Estimated by a model fitted to DFT

## CdAs2(110) with a CaAg(111) overlayer
estimated r2SCAN+rVV10 results
remark: this method failed a lab check: work of separation
work of separation W_sep: 1.59 J/m2